# ML estimates for possibly hypothetical materials

[ML-HSE06 on a learned potential's paths] Mg2GeO4 (Pnma), Mg migration by the interstitial mechanism, charge: 2, path: the easiest: diffusion energy barrier = 0.96 eV
[ML-r2SCAN+rVV10] (1 1 1)-oriented LaTe₂O₅Br surface (I4/mmm), from the bulk band edges: ionisation energy = 6.11 eV
[ML-r2SCAN] crystalline HfMoC₂/a-HfSiO₄ gate stack (remark: a learned potential made the glass; this method failed a lab check): effective workfunction Φ_eff = 4.36 eV
[ML-r2SCAN] BaPdAs₂O₈ (C2/m): ε(0) = 11.7
[ML-r2SCAN] Mo₃Ca/a-HfO₂ gate stack, interfacial oxygen 4.5 nm⁻² (remark: a learned potential made the glass): unrelaxed work of separation = 3.03 J m-2
[ML-r2SCAN+rVV10 with HSE06 band edges] AcCl₃ (P6₃/m), Mn_Ac, under the most favorable growth conditions for the defect (remark: further charges may be stable): E_form (EF at midgap) = 0.89 eV
[ML-r2SCAN+U and HSE06] CrCo₂Na₃O₆ (C2/m): ε(0) = 8.2
[ML-r2SCAN] Ti₂Br (P4₂/mnm): modulus of rigidity = 33.1 GPa
[ML-r2SCAN] WGe₂/InP(110) interface: specific interfacial energy = 1.24 J m-2
[ML-r2SCAN] AlCuAsO (P4/nmm): ħω_p = 4.82 eV
[ML-HSE06 on a learned potential's paths] CrMg₂O₄ (C2/c), magnesium vacancy diffusion, ion charge: 2, path: the easiest: diffusion energy barrier = 0.69 eV
[ML-r2SCAN] Pt₈La₂Sb (Amm2): ΔHf = -0.89 eV atom⁻¹
[ML-HSE06] In₂BaGe₂Se₇ (Cc): predicted bandgap = 2.23 eV
[ML-r2SCAN] glassy (MgO)₀.₆₂(SiO₂)₀.₂₉₃(Y₂O₃)₀.₀₈₇ (remark: a learned potential made the glass): predicted bandgap with tail states = 4.14 eV
[ML-r2SCAN+D3] glassy As₄₅Sb₁₂Te₂₂Se₂₁ (remark: a learned potential made the glass): ΔE_form = 0.05 eV atom⁻¹
[ML-PBEsol + SOC] Ba2Y5Al2Sb3 (Pc): ρ(300 K) = 144 μΩ cm